Estimated by a model fitted to DFT

With estimated HSE, we obtain for the complex formed by Fe incorporated on the Ga sublattice and the Co interstitial in wurtzite gallium nitride [P6₃mc] an Eb for neutral pair from neutral constituents (isolated defects minus complex) of 1.52 eV.
Calculations on the complex formed by La incorporated on the Zn sublattice and the F interstitial in zincite (zinc oxide) with ML-estimated HSE yield an Eb for EF at the CBM (isolated defects minus complex) of 1.03 eV.
Calculations on S on O's site next to interstitial Co in Si2N2O [Cmc21] with ML-HSE yield an Eb for S_O⁰ + Coᵢ⁺ → (S_O–Coᵢ)⁺ (isolated defects minus complex) of 0.32 eV.
Calculations on Cd on Ga's site next to interstitial vanadium (V, which isn't a vacancy) in β-Ga2O3 [C2/m] with surrogate HSE yield an Eb for Cd_Ga⁻ + vanadiumᵢ²⁺ → (Cd_Ga–vanadiumᵢ)⁺ (isolated defects minus complex) of 1.06 eV.
With surrogate HSE, we obtain for the complex formed by substitutional Al and substitutional Cu in diamond cubic silicon an Eb for Al_Si⁻ + Cu_Si⁰ → (Al_Si–Cu_Si)⁻ (isolated defects minus complex) of 0.76 eV.
With ML-HSE, we obtain for the complex formed by antisite Si on the O sublattice and the Cr interstitial in low quartz (silica) an Eb for EF at the VBM (isolated defects minus complex) of -1.29 eV.
With surrogate HSE, we obtain for the complex formed by Cd incorporated on the Al sublattice and Mg incorporated on the Al sublattice in sapphire (alumina) an Eb for neutral pair from neutral constituents (isolated defects minus complex) of 0.47 eV.
Calculations on the complex formed by Re incorporated on the Sn sublattice and the Sn vacancy in rutile tin dioxide [P4₂/mnm] with ML-predicted HSE yield an Eb for EF at the CBM (isolated defects minus complex) of 3.67 eV.
With ML-predicted HSE, we obtain for the complex formed by P incorporated on the Hf sublattice and the Zr vacancy in HZO (HfZrO₄) [Pc] (an ordered alloy) an Eb for P_Hf³⁻ + V_Zr⁴⁻ → (P_Hf–V_Zr)⁷⁻ (isolated defects minus complex) of -0.91 eV.
Calculations on Zn on B's site next to interstitial K in h-BN [P63/mmc] with estimated HSE yield an Eb for EF at the CBM (isolated defects minus complex) of 1.03 eV.
With ML-predicted HSE, we obtain for the complex formed by Mg incorporated on the Si sublattice and Sb incorporated on the Si sublattice in zinc-blende SiGe (an ordered alloy) an Eb for Mg_Si²⁻ + Sb_Si⁺ → (Mg_Si–Sb_Si)⁻ (isolated defects minus complex) of 0.55 eV.
Calculations on Sn on Si's site next to Zn on Si's site in β-Si3N4 [P63/m] with estimated HSE yield an Eb for EF at midgap (isolated defects minus complex) of -0.04 eV.
With ML-predicted HSE, we obtain for the complex formed by Ca incorporated on the Mg sublattice and the H interstitial in periclase (magnesium oxide) an Eb for Ca_Mg⁰ + Hᵢ⁻ → (Ca_Mg–Hᵢ)⁻ (isolated defects minus complex) of 0.29 eV.
Calculations on Ba on Hf's site next to Zr on Hf's site in HfO2 [Pca21] with ML-HSE yield an Eb for neutral pair from neutral constituents (isolated defects minus complex) of 0.08 eV.
Calculations on S on O's site next to Sc on O's site in cubic Sc2O3 [Ia-3] with ML-HSE yield an Eb for S_O⁰ + Sc_O⁺ → (S_O–Sc_O)⁺ (isolated defects minus complex) of 1.02 eV.
With ML-predicted HSE, we obtain for the complex formed by Se incorporated on the Si sublattice and Sn incorporated on the Si sublattice in 4H-silicon carbide an Eb for Se_Si²⁺ + Sn_Si⁰ → (Se_Si–Sn_Si)²⁺ (isolated defects minus complex) of 0.01 eV.